Values estimated by a neural network for real and hypothetical materials (not first-principles results).

We ran ML-DFT-r2SCAN on AgHfCl5 (space group No. 15) and found that its static dielectric constant is 7.5.
We ran ML-r2SCAN+rVV10 on CuAuBi (space group No. 164) and found that its formation energy is 0.06 eV per atom.
We ran ML-DFT-r2SCAN on CsNaTiO3 (space group No. 63) and found that its mean electron effective mass is 2.00 electron masses.
When Si(001) covered by Hf5Si3, with interfacial Se is calculated with ML-DFT-r2SCAN, the interface energy is 0.80 J/m².